| compound | space group | case | functional | ionization energy [eV] |
|---|---|---|---|---|
| YbHCl | P4/nmm, tetragonal | (104)-oriented surface, from the bulk band edges | ML-DFT-HSE06 | 3.9 |